* SrHgSn$_{2}$ (space group P4/mmm): ML-r²SCAN E$_{f}$ -0.4 eV atom⁻¹
* ScNiZn$_{6}$ (space group Amm2): ML-r²SCAN E$_{f}$ -0.2 eV atom⁻¹
* KYSn$_{2}$Se$_{6}$ (space group C2): ML-r²SCAN+rVV10 E$_{f}$ -1.0 eV atom⁻¹
* O$_{24}$H$_{26}$P$_{4}$ (space group P$\bar{1}$): ML-r²SCAN+rVV10 E$_{f}$ -1.4 eV atom⁻¹